Estimates, from a fitted model

# ML-estimated hardness [GPa]; ML-estimated bulk modulus [GPa]
Li<sub>12</sub>Sn<sub>23</sub>H<sub>8</sub>Rh<sub>2</sub> is 2.18, 44.3
Al0.3Ga0.7P is 8.3, 87
MgP2 is 5.01, 51
Sr<sub>2</sub>TiMn<sub>2</sub>In<sub>8</sub>Ge<sub>9</sub> is 3.38, 67
Cr4N is 11.0, 224
Ti<sub>0.65</sub>V<sub>0.35</sub>C is 32.7, 254
BaTbCl<sub>5</sub> is 0.93, 33.9
K<sub>5</sub>Al<sub>3</sub>F<sub>14</sub> is 1.24, 31.8
LaRuN<sub>2</sub> is 10.8, 175
Ge<sub>3</sub>Mo [Pmmn] is 7.0, 140
MnSn<sub>2</sub>S<sub>4</sub> is 1.67, 37.6
Al<sub>0.555</sub>Cu<sub>0.185</sub>Fe<sub>0.95</sub>Si<sub>0.31</sub> is 8.6, 180
Tl<sub>2</sub>Mn(AsS<sub>3</sub>)<sub>2</sub> is 0.65, 26.2
HfNbB is 14.1, 193
ScNbTa is 2.99, 117
Zr3Co0.2Ru0.8N is 10.0, 172
MnGeCu<sub>2</sub> [Fm-3m] is 2.83, 110
IrSi<sub>2</sub> [P6/mmm] is 9.8, 203
YSrCuS3 is 2.87, 62
Ho<sub>12</sub>S is 1.02, 47.4
Nb0.5Mn0.5O is 9.0, 168
MnV<sub>2</sub>N is 9.5, 208
Gd<sub>2</sub>N<sub>5</sub> is 6.4, 108
LaCeSi<sub>3</sub>Ir is 6.9, 105
Zr<sub>0.4</sub>Y<sub>0.6</sub>O<sub>1.926</sub> [Fm-3m] is 11.2, 167
B2S2.96O0.04 is 3.23, 15.0
Na<sub>5</sub>Te<sub>3</sub> is 0.75, 22.9
GaSbAs<sub>2</sub> is 3.66, 58
Sn3Al4 is 2.65, 56
HoI<sub>12</sub> is 0.62, 8.6
Mo<sub>0.4</sub>CW<sub>0.6</sub> is 24.4, 386
Hg6HSe4Cl5 is 0.57, 25.9